Compound & Symmetry & Theory & Mean imaginary part of the interband dielectric function from 800 to 2500 nm \\
\hline
Y$_3$Ni$_7$Ge$_4$ & C2/m & ML-r2SCAN & 36.9 \\
Sn$_{11}$InGa & C2/m & ML-r2SCAN & 75.9 \\
Zr$_{16}$ZnNi$_{12}$Au$_3$ & P$\bar{3}$m1 & ML-r2SCAN & 46.6 \\
NdB$_2$As$_2$ & P4/mbm & ML-r2SCAN & 15.8 \\
TaCo$_5$In$_4$ & P4/mmm & ML-r2SCAN & 29.7 \\
Y$_6$MoSn & Pm$\bar{3}$ & ML-r2SCAN & 40.0 \\
Sc6NiPt5 & Cmmm & ML-r2SCAN & 10.7 \\
BaHf$_9$Sc$_2$Ir$_6$ & P1 & ML-r2SCAN & 32.0 \\
Tl$_4$TeSe$_2$ & Cmcm & ML-r2SCAN+rVV10 & 11.7 \\
Ba$_3$La$_2$Gd$_2$Pd$_8$ & I$\bar{4}$2m & ML-r2SCAN & 25.6 \\
Fe$_4$RuGe$_2$ & R$\bar{3}$m & ML-r2SCAN & 29.8 \\
BaZn$_3$Si & C2/m & ML-r2SCAN & 26.0 \\
LaMn2CoSe2 & F-43m & ML-r2SCAN & 9.8 \\
Sc$_6$HfAg & P4/mmm & ML-r2SCAN & 40.2 \\
Ca$_4$IrIn & F$\bar{4}$3m & ML-r2SCAN & 38.8 \\
SrLaSi2B2Pd13 & P4/mmm & ML-r2SCAN & 33.0 \\
MgNi2RhC & P4/mmm & ML-r2SCAN & 27.2 \\
GdNi$_4$In & F$\bar{4}$3m & ML-r2SCAN & 48.3 \\
YPtAg$_2$ & P4/mmm & ML-r2SCAN & 20.3 \\
Y2Al2Cu2Ag3 & C2/m & ML-r2SCAN & 40.5 \\
Ca$_2$IrNiZn & Imm2 & ML-r2SCAN & 24.3 \\
CaMgPb & Pnma & ML-r2SCAN & 6.0 \\
MgHf$_4$InO$_2$ & P$\bar{4}$3n & ML-r2SCAN & 29.7 \\
Al$_3$AuGa$_4$ & I4/mmm & ML-r2SCAN & 85.2 \\